Surrogate-model predictions

YCu<sub>5</sub>(10-10) deposited on NiSi(111) | ML-estimated r²SCAN+rVV10 | work of separation per unit area 3.25 J/m²
P63/mmc Tm(0001) on Pnma SrCaGe(001) | ML-estimated r²SCAN+rVV10 (remark: this method failed a lab check: work of separation) | work of separation per unit area 1.48 J/m²
YZn(110) deposited on Si<sub>2</sub>N<sub>2</sub>O(100) | ML-estimated r²SCAN+rVV10 (remark: this method failed a lab check: work of separation) | work of separation per unit area 3.32 J/m²
WN(10-12) deposited on Ti<sub>3</sub>AlN(110) | ML-estimated r²SCAN+rVV10 | work of separation per unit area 5.31 J/m²
I4/mmm Pt2Si(100) on I41md NbP(001) | ML-estimated r²SCAN+rVV10 | work of separation per unit area 3.87 J/m²
Ta<sub>2</sub>Si(101) deposited on PtS(101) | ML-estimated r²SCAN+rVV10 (remark: this method failed a lab check: work of separation) | work of separation per unit area 2.84 J/m²
NiAl(110) deposited on YNiSb(110) | ML-estimated r²SCAN+rVV10 (remark: this method failed a lab check: work of separation) | work of separation per unit area 2.07 J/m²
W<sub>2</sub>C(010) deposited on cubic ZnS(110) | ML-estimated r²SCAN+rVV10 (remark: this method failed a lab check: work of separation) | work of separation per unit area 2.15 J/m²
RuO<sub>2</sub>(100) deposited on Zr(0001) | ML-estimated r²SCAN+rVV10 | work of separation per unit area 6.41 J/m²
V(110) on C(111) (diamond structure) | ML-estimated r²SCAN+rVV10 (remark: this method failed its lab check) | interface separation energy 3.45 J/m²
Ti<sub>3</sub>InN(100) deposited on PtTe<sub>2</sub>(0001) | ML-estimated r²SCAN+rVV10 | work of separation per unit area 1.65 J/m²
P4/mmm NbIr(110) on Pna21 ZnCl2(010) | ML-estimated r²SCAN+rVV10 (remark: this method failed a lab check: work of separation) | work of separation per unit area 1.53 J/m²
Ac(111) deposited on Ca<sub>3</sub>SnO(110) | ML-estimated r²SCAN+rVV10 (remark: this method failed a lab check: work of separation) | work of separation per unit area 0.98 J/m²
HfH<sub>2</sub>(112) deposited on YMg(110) | ML-estimated r²SCAN+rVV10 | work of separation per unit area 2.23 J/m²
P63/mmc Nb2GaC(0001) on P6/mmm ThNi2(10-11) | ML-estimated r²SCAN+rVV10 | work of separation per unit area 3.87 J/m²
C2/c LiTa3O8(110) on Cc Cu2SiS3(010) | ML-estimated r²SCAN+rVV10 | work of separation per unit area 0.61 J/m²
LiBr(100) deposited on Zn<sub>2</sub>V<sub>2</sub>O<sub>7</sub>(021) | ML-estimated r²SCAN+rVV10 | work of separation per unit area 0.38 J/m²
SrHg(100) deposited on perovskite CaSnO<sub>3</sub>(001) | ML-estimated r²SCAN+rVV10 (remark: this method failed a lab check: work of separation) | work of separation per unit area 2.33 J/m²
Fdd2 Y3Ge5(010) on I4/mmm MoSi2(101) | ML-estimated r²SCAN+rVV10 | work of separation per unit area 2.27 J/m²
TaP(001) deposited on LiPb(10-11) | ML-estimated r²SCAN+rVV10 | work of separation per unit area 2.62 J/m²
TiW(100) [bcc (100)] deposited on TaN(10-10) (P-6m2) | ML-estimated r²SCAN+rVV10 | work of separation per unit area 3.57 J/m²
bcc W(111) deposited on CaF<sub>2</sub>(110) | ML-estimated r²SCAN+rVV10 (remark: this method failed a lab check: work of separation) | work of separation per unit area 1.19 J/m²
RuO<sub>2</sub>(110) deposited on CsBr(110) | ML-estimated r²SCAN+rVV10 (remark: this method failed a lab check: work of separation) | work of separation per unit area 0.59 J/m²
Mg(0001) deposited on SbI<sub>3</sub>(01-12) | ML-estimated r²SCAN+rVV10 (remark: this method failed a lab check: work of separation) | work of separation per unit area 1.09 J/m²